Surrogate-model predictions

When the P_La-F_i complex in hexagonal La2O3 is calculated with ML-estimated HSE06, the binding energy associated with P_La(-2) + F_i(-1) → P_La–F_i(-3) is 0.32 eV. We ran ML-HSE06 on a missing oxygen atom beside a Sn_Zr substitution in monoclinic ZrO2 (space group P21/c) and found that its binding energy for all-neutral constituents is 1.98 eV. We ran estimated HSE06 on the nearest-neighbour configuration of a single Fe atom replacing Si and the Hf_Si substitutional defect in beta-Si3N4 (space group P63/m) and found that its pair binding energy (Fe_Si(-2) + Hf_Si(-1) → Fe_Si–Hf_Si(-3)) is -0.4 eV. When a complex of B at an Al site and substitutional In on the Al sublattice in θ-Al2O3 (space group C2/m) is calculated with ML-HSE06 (remark: shallow levels aren't counted), the ε(+1/0) above the valence band maximum is 0.63 eV. When Zr at a site normally held by Zn immediately neighbouring substitutional S on the Te site in zinc-blende ZnTe is calculated with ML-HSE06 (remark: shallow levels aren't counted), the transition level above valence band (+2/0) is 1.16 eV. When a Li atom at an interstitial site beside substitutional Cl on the O sublattice in hexagonal GeO2 is calculated with ML-HSE06 (remark: shallow levels aren't counted), the +2/0 thermodynamic level (from VBM) is 3.85 eV. We ran ML-estimated HSE06 on the Si-on-B substitution with substitutional Ca on the B site as its nearest neighbour in zinc-blende BAs (remark: shallow levels aren't counted) and found that its ε(+1/0) referenced to the valence band edge is 0.24 eV. When the Li interstitial adjacent to a single Fe interstitial in diamond-cubic Ge is calculated with ML-predicted HSE06 (remark: shallow levels aren't counted), the ε(+2/+1) referenced to the valence band edge is 0.18 eV. We ran estimated HSE06 on one Se atom in place of a host O atom in the first coordination shell of Ga substituting for Si in alpha-quartz SiO2 and found that its binding energy (positive if they attract) (between neutral defects) is 2.3 eV. When a nearest-neighbor pair of a strontium atom occupying a hafnium site and indium substituting for hafnium in HfO2 (space group Pca21) is calculated with ML-HSE06, the binding energy for E_F pinned at mid-gap is -0.25 eV. When a single K interstitial paired with Se occupying one N site at nearest-neighbour distance in wurtzite AlN (space group P63mc) is calculated with surrogate HSE06, the charge-neutral pair binding energy is 1.19 eV. We ran ML-predicted r2SCAN on migration of interstitial Se in SiGe (space group F-43m) (ordered zinc-blende, charge -2) and found that its energy barrier for diffusion (excluding formation) is 1.24 eV. When a missing Ga atom beside Si on the Zn site in crystalline InGaZnO4, with Ga and Zn ordered in rows is calculated with surrogate HSE06 (remark: shallow levels aren't counted), the +2/0 charge-state transition energy above the VBM is 1.04 eV. When interstitial Nb atoms in the +2 charge state in BN (space group P63/mmc) (hexagonal) is calculated with ML-estimated HSE06, the migration barrier is 0.7 eV. When Mg substituting for Ce beside C on the Ce site in fluorite CeO2 is calculated with surrogate HSE06 (remark: shallow levels aren't counted), the ε(+2/+1) referenced to the valence band edge is 0.72 eV. When substitutional B on the Si site paired with La on the Zr sublattice at nearest-neighbour distance in ZrSiO4 (space group I41/amd) is calculated with ML-estimated HSE06, the pair binding energy (B_Si(+1) + La_Zr(0) → B_Si–La_Zr(+1)) is 1.2 eV.